Learned estimates of DFT results (not calculations):

Calculations on the cubic SnTe(100)/rock-salt NbN(100) interface with ML-r2SCAN+rVV10 (remark: this method failed a lab check) yield an interfacial work of separation of 0.94 J/m².